Estimates for ideal, clean interfaces

tetragonal Zr₂Ni (101)/hexagonal WC (10-11) interface
functional: ML-estimated r2SCAN+rVV10
work of separation: 4.36 J/m2

hexagonal Nb₃Se₄ (10-10)/hexagonal Pt₂Ge (10-10) interface
functional: ML-estimated r2SCAN+rVV10
work of separation: 1.68 J/m2